Li(110) on N-ended Ti3AlN(001) (antiperovskite structure); ML-r2SCAN+rVV10 (remark: this method failed a lab check); interface separation energy 1.71 J m-2
Sm17Dy6YO36 (No. 1); ML-hybrid DFT (HSE06) (remark: 4f levels left out); predicted band gap E_g 5.55 eV
Nd4HfB2Mo6O29 (Pcca); ML-DFT (r2SCAN); m_e* 5.6 m₀
Fd-3m LuIr2 (111) covered by Pm-3n W (100), fit 2; ML-r2SCAN+rVV10 (remark: this method failed a lab check); work of separation per unit area 5.82 J m-2
β-Ga2O3/β-Al0.25Ga1.75O3 heterostructure (substrate: β-Al0.5In0.25Ga1.25O3(001)); an ML model of a dielectric-dependent hybrid + spin-orbit coupling (remark: this method failed a lab check); conduction band offset of β-Al0.25Ga1.75O3 with respect to β-Ga2O3 0.18 eV
La2CrRuS6 (P21/c), (10-2) surface; ML-DFT (r2SCAN); ionization potential (IP) 4.90 eV
Cs2W2O7 (No. 18); ML-hybrid DFT (HSE06); predicted band gap E_g 4.22 eV
Li3SnSb3Te7 (No. 146), antimony–tin anti-site defect pair, charge: 0; ML-r2SCAN+rVV10; total energy change on exchanging the positions of two nearby atoms 0.02 eV
Cd0.9375Mg0.0625Te/MgSe0.125Te0.875 heterostructure (substrate: CdTe(001)); ML-HSE06 + spin-orbit coupling (remark: this method failed a lab check); conduction band offset of MgSe0.125Te0.875 with respect to Cd0.9375Mg0.0625Te 0.83 eV
P-3m1 CaO2H2 (0001) covered by Pm-3m BaSnO3 (100); ML-r2SCAN+rVV10 (remark: this method failed a lab check); work of separation per unit area 1.04 J m-2
Mg2SbN3 (No. 44); ML-DFT (r2SCAN); G-modulus 63 GPa
amorphous W49Nb23Fe19Ta9; ML-DFT (r2SCAN) (remark: a learned potential made the glass; the modulus is about 15% above a fully relaxed glass's); modulus of elasticity 167 GPa